Output of a DFT surrogate for possibly hypothetical materials.

[ML-r²SCAN+U] Sr4CoIr3O12 [P-1]: normalized volume derivative of the magnetic moment, (V/M)(dM/dV) = 0.18
[ML-DFT (r2SCAN)] Co1 Ga2 Li1 [Fm3̄m]: normalized volume derivative of the magnetic moment, (V/M)(dM/dV) = 3.12
[ML-DFT (r2SCAN)] AgCo3Cl6 [C2/m]: normalized volume derivative of the magnetic moment, (V/M)(dM/dV) = 0.07
[ML-DFT (r2SCAN)] C1 Co1 Sc1 [P6̄2m]: normalized volume derivative of the magnetic moment, (V/M)(dM/dV) = 2.00
[ML-DFT (r2SCAN)] ScFe2Sn2B [P4/mmm]: normalized volume derivative of the magnetic moment, (V/M)(dM/dV) = 1.40
[ML-r²SCAN+U] Ge1 Mn1 O6 Sn1 [Pc]: normalized volume derivative of the magnetic moment, (V/M)(dM/dV) = 0.50
[ML-r²SCAN+U] Al1 Co1 O6 Sr3 [C2/c]: normalized volume derivative of the magnetic moment, (V/M)(dM/dV) = 0.19
[ML-DFT (r2SCAN)] Ca1 Gd3 O12 Rh4 [Im3̄]: normalized volume derivative of the magnetic moment, (V/M)(dM/dV) = -0.02
[ML-DFT (r2SCAN)] Ba16Y12Sc6Fe3Si8 [P1]: normalized volume derivative of the magnetic moment, (V/M)(dM/dV) = 0.88
[ML-DFT (r2SCAN)] As4 Ba3 Cu2 [C2/m]: normalized volume derivative of the magnetic moment, (V/M)(dM/dV) = 0.92
[ML-DFT (r2SCAN)] Ge6 Lu1 Mn6 [P6/mmm]: normalized volume derivative of the magnetic moment, (V/M)(dM/dV) = 1.08
[ML-DFT (r2SCAN)] Ca1 Cu3 O12 Y4 [Im3̄]: normalized volume derivative of the magnetic moment, (V/M)(dM/dV) = 0.44
[ML-DFT (r2SCAN)] Nb1 Ru3 Ti4 [Imm2]: normalized volume derivative of the magnetic moment, (V/M)(dM/dV) = 5.84
[ML-DFT (r2SCAN)] IrSr4Pt4 [I4/mmm]: normalized volume derivative of the magnetic moment, (V/M)(dM/dV) = 1.21
[ML-DFT (r2SCAN)] Cr3 Cu4 S11 V1 Zn2 [P6₃mc]: normalized volume derivative of the magnetic moment, (V/M)(dM/dV) = 0.50
[ML-DFT (r2SCAN)] Al2 Au4 Mg1 Mn1 [R3̄m]: normalized volume derivative of the magnetic moment, (V/M)(dM/dV) = 0.28
[ML-DFT (r2SCAN)] Gd1 Se6 Y3 [P2₁/m]: normalized volume derivative of the magnetic moment, (V/M)(dM/dV) = 0.00
[ML-DFT (r2SCAN)] Gd5 O1 Sn3 [P6₃/mcm]: normalized volume derivative of the magnetic moment, (V/M)(dM/dV) = -0.01
[ML-DFT (r2SCAN)] B7 Gd3 W1 [Cmcm]: normalized volume derivative of the magnetic moment, (V/M)(dM/dV) = 0.07
[ML-r²SCAN+U] Ca1 Mn3 O13 P3 [P2₁/m]: normalized volume derivative of the magnetic moment, (V/M)(dM/dV) = 0.18
[ML-r²SCAN+U] Ni2 O14 Ti3 W2 [Fdd2]: normalized volume derivative of the magnetic moment, (V/M)(dM/dV) = 0.06
[ML-DFT (r2SCAN)] As3 Co1 Mn8 P9 Rh3 [P4/n]: normalized volume derivative of the magnetic moment, (V/M)(dM/dV) = 1.83
[ML-DFT (r2SCAN)] CuIrTeO6 [P-31c]: normalized volume derivative of the magnetic moment, (V/M)(dM/dV) = 0.11
[ML-r²SCAN+rVV10] Ni1 Pb15 S48 [P1]: normalized volume derivative of the magnetic moment, (V/M)(dM/dV) = 0.27